Compound  Functional  Remark  n-type SBH [eV]
Fd-3m PrMg2(111) on P63/mmc BaAgP(10-10)  ML-r2SCAN+rVV10 with HSE06 band edges  this method failed a lab check; 4f levels left out  0.46
ErMg(100) contact to Li2O(111), coincidence cell 2  ML-r2SCAN+rVV10 with HSE06 band edges  this method failed a lab check; 4f levels left out  2.08